Machine-learning estimates, not calculations

According to ML-predicted HSE06, the nearest-neighbour configuration of an extra C atom between lattice sites and Au substituting for Si in 4H-SiC (remark: shallow levels aren't counted) has an energy of the +1/0 transition below the conduction band bottom of 2.11 eV.